Estimates, from a fitted model

# ML-estimated refractive index; ML-estimated linear thermal expansion coefficient [10⁻⁶/K]
AgNa2AsS4 = 2.2, 21.6
chromium gallium copper oxide (CrGaCuO4) = 2.3, 7.8
Sb0.9V0.1PrO4 = 2.0, 7.2
TaOCl3 = 1.9, 23.0
rubidium sodium titanium fluoride (Rb2NaTiF6) = 1.4, 23.3
PbCr2Se2O11 = 2.0, 11.3
RbIBr2 = 1.8, 49.7
HgH4I3P = 2.2, 29.8
BaSO3 = 1.7, 18.2
Mg3Sb0.99Bi1.01 (space group P-3m1, No. 164) = 4.0, 20.6
Mn2H8Se3N2O12 = 1.7, 20.7
LiNdSi2O6 = 1.7, 10.0
Fe2Cd3Ge3O12 = 2.1, 6.2
Cd1.45Fe0.044In1.056Sn0.45O4 = 2.1, 9.1
TmKSiS2O10 = 1.6, 15.9
CdTi3Cs2As2O13 = 1.9, 8.5
CuILaTa2O7 = 2.3, 9.0
magnesium tantalum fluoride (MgTa2F12) = 1.5, 18.6
K0.93Na0.07FeS2O8 = 1.7, 14.4
PbIn6Te9.09Se0.91 = 3.2, 13.7
Na2H2SO5 = 1.5, 25.6
Rb0.08Cs0.92NiBr3 = 1.9, 31.2
thallium aluminum phosphide (TlAlP2) (space group C2/c, No. 15) = 3.3, 5.6
MnH4Br2O2 = 1.7, 26.4
Cs3Ga2Cl9 = 1.6, 35.7
NaFeH2CO5 = 1.7, 15.7
potassium cadmium chloride (K2Cd3Cl8) = 1.7, 28.5
Bi2Br18Hf3 = 2.1, 26.2
Zn2Mg2K2S3O14 = 1.6, 16.4
NiH4NF3 = 1.5, 22.8
Na2NiF4 = 1.4, 23.3
lithium lead fluoride (LiPbF3) = 1.8, 25.9